- rhombohedral RbLaO₂ (0001)/cubic MnSe (100) heterojunction: ML-r2SCAN+rVV10 with HSE06 band edges Ev(RbLaO₂) - Ev(MnSe) 1.13 eV